# Output of a DFT surrogate for known or invented materials

Crystal & Space group & System & Functional & Antisite pair formation energy (nearby sites) [eV] \\
\hline
MgTa3Ru4 & I4/mmm & Ru and Ta on each other's sites, charge: 0 & ML-r²SCAN & 1.52 \\
Ti$_4$Bi$_3$O$_2$ & P4/mmm & O/Bi site exchange, charge: 0 & ML-r2SCAN+U & 2.64 \\
In4Se3 & Pnnm & Se and In on each other's sites, charge: 0 & ML-r²SCAN & 2.56 \\
TlAgMgCdSe4 & P-42c & Cd and Tl on each other's sites, charge: 0 & ML-r²SCAN & 0.18 \\
PdGeAs$_2$ & Cc & As/Pd site exchange, charge: 0 & ML-r²SCAN & 1.69 \\
La3AmO7 & Cmcm & Am and La on each other's sites, charge: 0 & ML-r²SCAN & 0.80 \\
Ta4ZnB & P4/mcc & B and Zn on each other's sites, charge: 0 & ML-r²SCAN & 1.04 \\
Fr$_4$In$_4$Si$_2$Te$_9$ & Pbam & In/Te site exchange, charge: 0 & ML-r2SCAN+rVV10 & 2.17 \\
Ba$_4$Al$_2$Te$_2$S$_5$ & P4/mbm & Ba/Al site exchange, charge: 0 & ML-r2SCAN+rVV10 & 4.54 \\
Ba$_8$Sr$_6$Ca$_{11}$Si$_6$Ge$_6$ & P2$_1$/c & Ge/Si site exchange, charge: 0 & ML-r²SCAN & 0.01 \\
Cu2SnGe2Se7 & C2/c & Ge and Se on each other's sites, charge: 0 & ML-r2SCAN+rVV10 & 2.10 \\
ErPS & Pnma & P and S on each other's sites, charge: 0 & ML-r²SCAN & 2.80 \\